Surrogate-model predictions

With estimated DFT-HSE06, we obtain for the B_Ga–Fe_Ga center in gallium monoarsenide a binding energy (positive if they attract) (B_Ga(0) + Fe_Ga(0) → B_Ga–Fe_Ga(0)) of 0.02 eV.